Output of a DFT surrogate for possibly hypothetical materials

Calculations on WIr on ZnTe(110) with ML-r2SCAN meta-GGA yield an interfacial energy of 1.60 J/m².
With ML-r2SCAN meta-GGA, we obtain for a Zr2Si/GaSb(001) Schottky contact an interfacial energy of 0.51 J/m².
Calculations on a LaS/Si(001) Schottky contact, with Ca segregation with ML-r2SCAN meta-GGA yield an interfacial energy of 0.63 J/m².
Calculations on a Zr2Pd/H-terminated diamond(111) Schottky contact with ML-r2SCAN meta-GGA yield an interfacial energy of 0.58 J/m².
With ML-r2SCAN meta-GGA, we obtain for HfN on β-Ga2O3(010) an interfacial energy of -0.57 J/m².
With ML-r2SCAN meta-GGA, we obtain for a MoAl5/GaN(10-10) Schottky contact an interfacial energy of 0.53 J/m².
Calculations on a MoNi3/Si(110) Schottky contact with ML-r2SCAN meta-GGA yield an interfacial energy of -0.33 J/m².
Calculations on a NbS/InAs(110) Schottky contact with ML-r2SCAN meta-GGA yield an interfacial energy of 0.33 J/m².
Calculations on RuO2 on c-BN(001) with ML-r2SCAN meta-GGA yield an interfacial energy of -1.60 J/m².
Calculations on a Hf2Si/AlN(10-10) Schottky contact with ML-r2SCAN meta-GGA yield an interfacial energy of 2.07 J/m².
With ML-r2SCAN meta-GGA, we obtain for a Pt3Sn/BP(110) Schottky contact an interfacial energy of 0.86 J/m².
With ML-r2SCAN meta-GGA, we obtain for an YGa6/Si(001) Schottky contact, with In segregation an interfacial energy of 0.55 J/m².